* Lu3BO6 [R-3]: ML-DD-r2SCANH with spin-orbit coupling excess of the smallest direct bandgap over the fundamental bandgap at the DD-r2SCANH level 0.08 eV
* ordered Na2CdGeSe3.5S0.5 [I-4]: ML-DD-r2SCANH with spin-orbit coupling excess of the smallest direct bandgap over the fundamental bandgap at the DD-r2SCANH level 0.00 eV
* K8TiO6 [R-3]: ML-DD-r2SCANH with spin-orbit coupling excess of the smallest direct bandgap over the fundamental bandgap at the DD-r2SCANH level 0.04 eV
* RbCu3Se2 [C2/m]: ML-DD-r2SCANH with spin-orbit coupling excess of the smallest direct bandgap over the fundamental bandgap at the DD-r2SCANH level 0.02 eV